Surrogate-model predictions

1. baddeleyite (ZrO2), Ti_Zr-Mn_i: surrogate HSE06 (remark: shallow levels aren't counted) charge-state transition level (0/+1) referenced to the VBM 3.38 eV
2. HfO2 in Pca21, Ag on Hf's site next to N on O's site: ML-estimated HSE06 (remark: shallow levels aren't counted) charge-state transition level (−2/−1) referenced to the VBM 2.59 eV
3. α-quartz SiO2 in P3221, Re on Si's site next to Sr on Si's site: estimated HSE06 (remark: shallow levels aren't counted) charge-state transition level (−1/0) referenced to the VBM 3.39 eV
4. 4H-SiC in P63mc, V_C-K_i: surrogate HSE06 (remark: shallow levels aren't counted) charge-state transition level (+2/+3) referenced to the VBM 0.84 eV
5. hafnon (HfSiO4), Se_O-Y_Si: surrogate HSE06 (remark: shallow levels aren't counted) charge-state transition level (−2/−1) referenced to the VBM 7.18 eV
6. alpha-quartz GeO2 in P3121, Be_Ge-H_i: ML-HSE06 (remark: shallow levels aren't counted) charge-state transition level (0/+1) referenced to the VBM 1.48 eV
7. theta-Al2O3 in C2/m, Si_O-Na_i: ML-predicted HSE06 (remark: shallow levels aren't counted) charge-state transition level (+1/+3) referenced to the VBM 2.04 eV